Estimated by a model fitted to DFT

We ran estimated r2SCAN on vacancy-assisted Mn on Sn sites (with V_Sn), q = -1 in SnO2 (rutile) and found that its migration barrier is 3.25 eV.

When substitutional C on the B site paired with interstitial vanadium in h-BN is calculated with surrogate HSE06 hybrid DFT, the E_bind (C_{B} (q = 0) + vanadium_{i} (q = -1) -> (C_{B}-vanadium_{i}) (q = -1), energy cost of separating the pair) is 2.04 eV.

We ran ML-predicted HSE06 on interstitial Cu next to interstitial Na in bixbyite In2O3 and found that its binding energy of the pair in charge state +2 is -0.12 eV.

We ran ML-HSE on a vanadium interstitial defect neighboring a boron-for-hafnium substitution in ferroelectric orthorhombic hafnium oxide and found that its complex binding energy (B<sub>Hf</sub><sup>-</sup> + vanadium<sub>i</sub><sup>0</sup> → (B<sub>Hf</sub>-vanadium<sub>i</sub>)<sup>-</sup>, positive means attraction) is 1.55 eV.

When zinc replacing a zirconium atom paired with a zinc atom occupying a zirconium site in monoclinic ZrO2 is calculated with ML-predicted HSE06 (remark: shallow levels aren't counted), the ε(-2/-4) referenced to the valence band edge is 1.97 eV.

We ran ML-estimated HSE06 on the Na_Mo substitutional defect and the H interstitial on neighbouring sites in bulk 2H-MoS2 (remark: shallow levels aren't counted) and found that its thermodynamic 0/-1 level above the valence band is 0.31 eV.

When a nearest-neighbor pair of a K interstitial and As in place of one Si atom in α-quartz SiO2 is calculated with ML-predicted HSE06 (remark: shallow levels aren't counted), the energy of the 0/-2 transition below the conduction band bottom is 0.68 eV.

When interstitial manganese beside zinc substituting for aluminum in α-Al2O3 is calculated with surrogate HSE06 (remark: shallow levels aren't counted), the transition level above valence band (+2/+1) is 2.24 eV.

We ran ML-predicted HSE06 on the Re_Ga-Si_Ga complex in wurtzite GaN and found that its binding energy (positive if they attract) (between neutral defects) is 0.74 eV.

We ran ML-estimated HSE06 on the In_Ga-Mo_Ga complex in β-Ga2O3 and found that its binding energy at E_F = the host's own trapped hole's level is -0.08 eV.

We ran ML-predicted HSE06 on Mg at a site normally held by In with P substituting for In as its nearest neighbour in InGaZnO4 in P2/m (an ordered alloy) and found that its reaction energy gain for Mg_In(0) + P_In(+2) → Mg_In–P_In(+2) is 0.4 eV.

When a complex of a Se atom occupying a Ge site and Si at a Ge site in α-Ge is calculated with ML-predicted HSE06, the neutral binding energy is 0 eV.

We ran ML-estimated HSE06 on Cu at an interstitial site directly beside Pt at a site normally held by Si in silicon and found that its reaction energy gain for Pt_Si(0) + Cu_i(+1) → Pt_Si–Cu_i(+1) is 0.49 eV.

We ran estimated HSE06 on a vacancy on the O sublattice and the Na_i defect side by side in HfSiO4 in I41/amd and found that its binding energy for v_O(-1) + Na_i(-1) → v_O–Na_i(-2) is 2.52 eV.

We ran ML-estimated HSE06 on Fe on Ti's site next to a vacancy of Ti in rutile TiO2 and found that its E_B (neutral) is 0.26 eV.

We ran ML-HSE06 on a nearest-neighbor pair of an extra, interstitial Cu atom and N at an As site in zinc-blende AlAs and found that its binding energy (Fermi level at the conduction band's bottom) is 0.62 eV.

We ran estimated HSE06 on potassium on the zinc site next to a Fe_i interstitial in wurtzite ZnO (remark: shallow levels aren't counted) and found that its transition level above valence band (+2/+1) is 0.87 eV.

We ran ML-HSE06 on Ge on the Al site paired with W in place of one Al atom in wurtzite AlN and found that its defect-pair binding energy for Ge_Al(+1) + W_Al(0) → Ge_Al–W_Al(+1) is 0.06 eV.

We ran ML-predicted HSE06 on the Sc_Ga-Ga_i pair in zinc-blende GaAs and found that its binding energy (positive if they attract) (Fermi level at the valence band's top) is 0.47 eV.

We ran ML-predicted HSE06 on As on Zn's site next to interstitial K in cubic ZnTe (remark: shallow levels aren't counted) and found that its +2/+1 level relative to the VBM is 0.7 eV.

When B on Si's site next to Mn on C's site in 4H-SiC is calculated with estimated HSE06 (remark: shallow levels aren't counted), the position of the -1/-2 level above the VBM is 2.92 eV.

When a complex of a Ti_In substitution and interstitial F in zinc-blende InP is calculated with ML-predicted HSE06 (remark: shallow levels aren't counted), the +2/0 level, VBM-referenced is 0.06 eV.

When C at an interstitial site next to Fe at an interstitial site in litharge-type SnO is calculated with ML-HSE06, the pair binding energy at total charge +2 is 0.95 eV.

We ran ML-HSE06 on the Cu monovacancy with the As-on-O substitution as its nearest neighbour in Cu2O in Pn-3m (remark: shallow levels aren't counted) and found that its +1/0 level relative to the VBM is 0.68 eV.